Estimates from a network trained on simulations for possibly hypothetical materials (not first-principles results):

ML-r2SCAN with HSE06 band edges run on HfGe2/6H-SiC(0001) contact (remark: this method failed a lab check) finished: n-type Schottky barrier = 0.84 eV
ML-r2SCAN with HSE06 band edges run on Ni2B/ZnTe(001) contact (remark: this method failed a lab check) finished: n-type Schottky barrier = 1.35 eV
ML-r2SCAN with HSE06 band edges run on LaRh2/AlGaN2(000-1) contact (remark: this method failed a lab check) finished: n-type Schottky barrier = 2.19 eV
ML-r2SCAN with HSE06 band edges run on LaSi on c-BN(001) (remark: this method failed a lab check) finished: n-type Schottky barrier = 3.35 eV